| Formula | Space group | Case | Theory | Remark | Result |
|---|---|---|---|---|---|
| Al4B6O15 | No. 146 | holmium at the aluminum position, in the growth that favours it most | ML-r2SCAN with HSE06 band edges | further charges may be stable | formation energy with Fermi level in mid gap 2.52 eV |
| LuTaO4 | No. 88 | tungsten at the tantalum position | ML-HSE06 | further charges may be stable | transition level above valence band (0/-1) 4.63 eV |
| Cu2AgP6 | No. 14 | - | ML-GW (G0W0@r2SCAN) | - | estimated band gap 1.20 eV |
| BaLaLiTe3 | No. 63 | - | ML-HSE06 | - | estimated band gap 1.79 eV |